melt-quenched amorphous TiO2-Ga2O3 (molar ratio 83.7:16.3)
functional: ML-r2SCAN
remark: a learned potential made the glass
static relative permittivity εr: 24.0

RhScAs (P-6m2)
functional: ML-r2SCAN
predicted Eg: 0.00 eV

Hf4GeC2As (P-6m2)
functional: ML-r2SCAN
formation energy from the elements: -1.00 eV per atom

Ga3Pd5 (Pbam)
functional: ML-r2SCAN
room-temperature resistivity: 32.1 uOhm cm

MnNbVO6 (I41md)
functional: ML-HSE06
predicted Eg: 1.56 eV

La4Fe2O9 (P-3c1), O vacancy
functional: ML-r²SCAN with HSE06 band edges
remark: further charges may be stable
E(+1/0) - E_VBM: 3.26 eV

LaYFeTe (R-3m)
functional: ML-r²SCAN, quasi-harmonic to first order
r2SCAN-calculated average linear thermal expansivity at T = 300 K: 12.6 ×10⁻⁶ K⁻¹

CuNi2Si2 (C2/c)
functional: ML-r2SCAN
plasma frequency: 4.32 eV

ScTaO4 (P2/c), (010) surface, from the bulk band edges
functional: ML-r2SCAN
IP: 7.38 eV

melt-quenched amorphous Ta2O5-WO3 (molar ratio 80.2:19.8)
functional: ML-r²SCAN+rVV10
remark: a learned potential made the glass
ρ: 7.18 g/cm^3

YTh7Rh8 (I4/mmm)
functional: ML-r2SCAN
room-temperature resistivity: 21.2 uOhm cm

Nb7PaB8O32 (I-42m)
functional: ML-r²SCAN, quasi-harmonic to first order
r2SCAN-calculated average linear thermal expansivity at T = 300 K: 3.8 ×10⁻⁶ K⁻¹